Task: estimate the ML-r²SCAN+rVV10 result for Fm-3m Au(110) on I4/mmm Ca4P2O(001) (remark: this method failed a lab check).
Answer: work of separation per unit area 1.7 J/m^2

Task: estimate the ML-r2SCAN result for Ti5Ge3 on BAs(001).
Answer: interfacial energy 0.9 J/m^2

Q: What does ML-r²SCAN+rVV10 with HSE06 band edges give for Si incorporated on the Al sublattice in tetragonal AgCd₂AlTe₄ in I-42m (at the allowed chemical potentials that minimize its formation energy) (remark: further charges may be stable)?
A: The midgap formation energy is 0.7 eV.

Q: What does ML-r²SCAN+rVV10 with HSE06 band edges give for the interface between Zr(0001) and SrMoO₄(001)?
A: The ΦBn is 0.7 eV.

Q: What does ML-r²SCAN+rVV10 give for amorphous 98HfO₂–2Y₂O₃ (mol%) (remark: a learned potential made the glass)?
A: The ΔEf is -3.7 eV atom⁻¹.

Q: What does ML-r2SCAN give for the (11-2) surface plane of monoclinic AlPa₂TaSb₆ in P2₁/c?
A: The surface energy is 0.7 J/m^2.

Task: estimate the ML-r2SCAN result for rhombohedral Ba₃MgRhO₆ in R-3c.
Answer: formation enthalpy -2.5 eV atom⁻¹

Task: estimate the ML-r²SCANh result for orthorhombic Li₂Ti₅W₃O₂₀ in Pnc2 (remark: without LO-TO splitting).
Answer: highest Γ-point phonon frequency 983 cm-1